Estimated by a model fitted to DFT

monoclinic HfO<sub>2</sub>, O-vacancy-assisted migration of O-site N, q=+1 by estimated r2SCAN => migration barrier 2.3 eV
4H-SiC, C-vacancy-assisted migration of C-site In, q=0 by ML-predicted r2SCAN => migration barrier 5.74 eV
zinc-blende GaAs (space group F-43m), Cd incorporated on the Ga sublattice adjacent to Mn incorporated on the Ga sublattice by ML-predicted HSE06 (remark: shallow levels aren't counted) => (-1/-2) CTL above the VBM 0.7 eV
monoclinic ZrO<sub>2</sub>, Ga incorporated on the Zr sublattice adjacent to an interstitial Co atom by ML-estimated HSE06 => binding energy E<sub>b</sub> (Ga<sub>Zr</sub><sup>0</sup> + Co<sub>i</sub><sup>+3</sup> -> (Ga<sub>Zr</sub>-Co<sub>i</sub>)<sup>+3</sup>, positive means attraction) 0.95 eV
monoclinic InGaZnO<sub>4</sub> (space group P2/m), Mg incorporated on the Ga sublattice adjacent to an interstitial H atom, ordered alloy phase by ML-HSE06 (remark: shallow levels aren't counted) => (+1/0) CTL above the VBM 0.07 eV
α-quartz SiO2 (space group P3221), N on O's site next to Zn on Si's site by estimated HSE06 => binding energy E<sub>b</sub> (neutral pair from neutral constituents, positive means attraction) 2.73 eV
α-Al<sub>2</sub>O<sub>3</sub>, Te incorporated on the O sublattice adjacent to an interstitial H atom by ML-predicted HSE06 => binding energy E<sub>b</sub> (Te<sub>O</sub><sup>0</sup> + H<sub>i</sub><sup>-1</sup> -> (Te<sub>O</sub>-H<sub>i</sub>)<sup>-1</sup>, positive means attraction) 0.35 eV
diamond (C), Ge substitutional adjacent to a Ru substitutional by surrogate HSE06 => binding energy E<sub>b</sub> (Ge<sub>C</sub><sup>0</sup> + Ru<sub>C</sub><sup>0</sup> -> (Ge<sub>C</sub>-Ru<sub>C</sub>)<sup>0</sup>, positive means attraction) -0.48 eV
monoclinic ordered Hf<sub>0.5</sub>Zr<sub>0.5</sub>O<sub>2</sub> (space group Pc), Ti incorporated on the Zr sublattice adjacent to an interstitial N atom, ordered alloy phase by ML-HSE06 => binding energy E<sub>b</sub> (Fermi level at the conduction band minimum, positive means attraction) 0.01 eV
bulk 2H-MoS<sub>2</sub>, interstitial Pt (Pt<sub>i</sub>) diffusion, q=+1 by estimated r2SCAN => migration barrier 0.82 eV
A-type La<sub>2</sub>O<sub>3</sub>, C incorporated on the La sublattice adjacent to F incorporated on the O sublattice by surrogate HSE06 (remark: shallow levels aren't counted) => (-4/-6) CTL above the VBM 5.11 eV
wurtzite AlN, Mn incorporated on the Al sublattice adjacent to S incorporated on the N sublattice by estimated HSE06 => binding energy E<sub>b</sub> (Mn<sub>Al</sub><sup>-1</sup> + S<sub>N</sub><sup>0</sup> -> (Mn<sub>Al</sub>-S<sub>N</sub>)<sup>-1</sup>, positive means attraction) 0.92 eV